Be3 Cd3 Mg1 Se8 Sr1 (space group C2, monoclinic) by ML-r²SCAN → hole mass 0.94 m_e
MgAlON (space group Pca21) by ML-r²SCAN → hole mass 1.90 m_e
Bi2 Cl1 Eu1 O4 (space group P4/mmm, tetragonal) by ML-r²SCAN → hole mass 2.15 m_e
Au2 Cs1 K1 Mo4 O16 (space group I-42d, tetragonal) by ML-r²SCAN → hole mass 11.9 m_e
As2 O7 Rb2 Sr1 (space group C2/c, monoclinic) by ML-r²SCAN → hole mass 8.9 m_e
C17H19FN2O (space group P-1, triclinic) by ML-r²SCAN+rVV10 → hole mass 11.4 m_e
Bi2 Sr2 Zn1 (space group P-3, trigonal) by ML-r²SCAN+rVV10 → hole mass 0.248 m_e
Hg2Mo2O7 (space group R-3c) by ML-HSE → hole mass 1.51 m_e
C3H9NO3S (space group P212121) by ML-r²SCAN+rVV10 → hole mass 11.7 m_e
Ca1 Ge2 Sr3 (space group Fm-3m, cubic) by ML-r²SCAN → hole mass 0.88 m_e
As1 Ca1 Li1 (space group Pnma, orthorhombic) by ML-r²SCAN → hole mass 0.43 m_e
Li2 S2 Se1 Te1 (space group Cc, monoclinic) by ML-r²SCAN+rVV10 → hole mass 0.93 m_e
Cd1 Cr1 N4 Zn2 (space group I-4, tetragonal) by ML-r²SCAN → hole mass 1.14 m_e
Ge2 Lu2 O8 Sr1 (space group C2/c, monoclinic) by ML-r²SCAN → hole mass 8.7 m_e
Ag1 F5 Mg2 (space group P-43m, cubic) by ML-r²SCAN → hole mass 9.7 m_e
As2 O8 Rb1 Sb1 (space group P-3, trigonal) by ML-r²SCAN → hole mass 4.3 m_e